Mn3Cu5P3 (I4_1md) / ML-r2SCAN meta-GGA / shear modulus μ 52 GPa
Ba3Cu2Al7 (R-3m) / ML-r2SCAN meta-GGA / shear modulus μ 35.6 GPa